Source of all values: a machine-learned model estimating the named method's output, not calculations or measurements. Some random noise has been added.

For one vanadium atom in an interstitial position at the junction of Ru2Si (Co2Si type) and SiGe(001) (remark: an idealized interface), the segregation energy per dopant atom at the ML-r2SCAN level of theory is -1.74 eV.
Modelling a single BiS3V defect in germanium (remark: all defects neutral) with ML-HSE06, one finds that the total cluster binding energy is 8.59 eV.
We consider the As_Si substitutional defect paired with an interstitial F atom at nearest-neighbour distance in 3C-SiC, for which the ML-HSE06 binding energy (energy released when two neutral defects form a neutral pair) is about 2.5 eV.
For the complex binding energy (sum of the two neutral formation energies minus that of the neutral pair) of a pair of adjacent defects in zircon, ZrSiO4 comprising vanadium occupying one Si site and the Te_O substitutional defect, ML-HSE06 yields about 0.32 eV.
For reference, the ML-HSE06 defect-pair binding energy (all species neutral, positive for attraction) for a single N atom replacing Se as a nearest neighbour of an interstitial Mn atom in zinc-blende ZnSe is 3.2 eV.
The value we adopt for the ML-HSE06 pair stabilization energy (energy saved by combining two neutral defects into a neutral complex) of an adsorbed W atom as a nearest neighbour of the Zn adatom in monolayer WS2 is about 0.99 eV.
For reference, the ML-HSE06 incremental interstitial binding energy for the defect in Ge (Fd-3m) made by adding vanadium at an interstitial site to a vacancy whose nearest neighbours include one Sb (remark: all defects neutral) is 3.6 eV.
Density functional theory with ML-HSE06 puts the pair dissociation energy (energy needed to split the neutral pair into isolated neutral defects) for the Co_W substitutional defect and F at a site normally held by S on neighbouring sites in bulk 2H-WS2 at 2.2 eV.
The value we adopt for the ML-r2SCAN segregation energy (energy change on moving the dopant from inside the semiconductor to its most stable interface site) of interstitial Ti at the interface that Ge(001) forms with Sc (hcp) (remark: an idealized interface) is about -1.5 eV.
ML-HSE06 puts the binding energy (cost of moving the two defects far apart, all species neutral) for a pair of adjacent defects in rutile GeO2 comprising interstitial Pd and an extra Ta atom between lattice sites at 1.7 eV.
